Estimates for ideal, clean interfaces

## Fdd2 Ag<sub>2</sub>O<sub>3</sub>(010) covered by Fm-3m KF(100)
ML-estimated r²SCAN+rVV10 results
work per unit area to separate the interface into two free surfaces: 0.7 J m⁻²